Estimates from a network trained on simulations.

We ran ML-DFT (r2SCAN) on BiSn3Ga2La5Li2 in #12 and found that its estimated band gap is 0.0 eV.

When RuMgGe in #189 is calculated with ML-DFT (r2SCAN), the estimated band gap is 0.0 eV.

When LaAgC2O6 in #15 is calculated with ML-DFT (r2SCAN), the estimated band gap is 3.7 eV.

We ran ML-r2SCAN+rVV10 on KInSe2 in R-3m and found that its estimated band gap is 1.7 eV.